Machine-learning estimates, not calculations

With ML-estimated r2SCAN+rVV10, we obtain for the Pm-3n tungsten(100)/Im-3m molybdenum(110) interface a separation work of 5.89 J/m^2.